Estimates, from a fitted model

For each compound: ML-estimated band-gap energy [eV]; ML-estimated Debye temperature [K]
Lu(InTe2)3: 0.85 159
ZnCu2SiO4: 2.53 370
RbSmMnSe3: 1.89 181
Ca2FeSeO6: 2.21 506
Ba2Na0.25Rb0.75Cu3S5: 0.66 244
Ba0.62Sr0.38Si2: 1.22 329
Ge0.16Pb0.9Se0.84S0.1: 0.45 166
Y2ZrSe5: 1.00 267
Tl3NSe3: 1.11 107
MgZnSi2P4: 2.17 456
K0.4Cs0.4Fe1.6Se2: 0.74 171
Sr2Al4H2O9: 6.23 547
Y4S3O4: 2.79 383
Ni0.8Mg0.2F2: 5.73 492
Ca5Ge2As6: 0.85 294
LiTiTl3S4: 1.92 165
Cu6AsS5Cl: 1.55 280
AlIn2N3: 2.15 488
Ba0.85Sr0.15ReH9: 3.49 276
Y1.9Ba0.1NiMnO6: 1.66 484
Al2GeS: 1.80 388
EuMnVS5: 0.87 274
TaAgS2O7: 3.62 307
Y0.08Dy0.92AsO4: 5.62 437
Hg3(OI)2: 2.21 109
Mn2Rh2O7: 0.96 531
K0.99Rb0.01CaFe4As4: 0.36 269
Cd5InGaTe8: 1.40 161
CaCr2S4: 1.38 363
CsYSe2 (space group #166): 3.17 218
Li4.76Ga0.24TeO6: 4.64 570
MgP2Au2: 0.96 229